Estimates for ideal, clean interfaces

Task: estimate the ML-r2SCAN+rVV10 result for LaRh(010) on a Pb(111) substrate.
Answer: work of separation 1.49 J/m²

Task: estimate the ML-r2SCAN+rVV10 result for LaRh2(111) on a ScSe(100) substrate.
Answer: work of separation 1.54 J/m²

Q: What does ML-r2SCAN+rVV10 give for Ag(110) on a cubic GeTe(111) substrate (remark: this method failed a lab check: work of separation)?
A: The work of separation is 1.06 J/m².

Task: estimate the ML-r2SCAN+rVV10 result for Bi2Ru2O7(111) on a hexagonal Co(0001) substrate.
Answer: work of separation 2.44 J/m²